Estimates, from a fitted model

Columns: ML-estimated fundamental gap [eV]; ML-estimated Debye θ [K]; ML-estimated enthalpy of formation ΔH_f [eV per atom]; ML-estimated total thermal conductivity [W/m·K]; ML-estimated Knoop hardness [GPa]
CeSc2TeF7: 2.93 334 -3.90 2.08 4.6
Se<sub>0.97</sub>N<sub>0.03</sub>: 1.85 149 0.09 1.09 0.64
tetragonal Ga<sub>2</sub>MgTe<sub>4</sub> (space group I-4, no. 82): 1.87 195 -0.60 2.22 2.4
Er<sub>1.8</sub>Lu<sub>0.2</sub>Zr<sub>2</sub>O<sub>7</sub>: 4.81 509 -3.83 1.68 13
LiMgN0.99C0.01: 3.18 841 -0.81 8.7 9
orthorhombic Hg<sub>2</sub>N<sub>3</sub>Sb (space group Cmc2<sub>1</sub>, no. 36): 0.85 222 0.43 4.58 3.1
ZrAs2O9: 4.75 361 -1.76 4.24 4.6
Sm(CuO)3: 2.24 299 -1.73 1.35 4.0